Estimates, from a fitted model

# ML-estimated elastic stiffness constant C44 [GPa]
B2CFe2Lu: 72
O4Rh2Sr: 68
Cl10Ge3Rb4: 6.3
AsO4Rh: 84
Fd-3m Nd2S7Ti2: 42.8
AlCoCu: 77
Ta0.16W0.84: 143
Ni0.97Co0.03: 131
Co2SiYb: 62
HoNTi: 64
Ti0.974Zr0.102Co0.0277Al0.8963: 85
LaO4RbTi: 41.3
NbSi2Ru2: 101
Ta0.05Ti0.95C0.91: 181
GaSe0.2S0.8: 10.2
Zr0.9Sc0.1C0.94: 153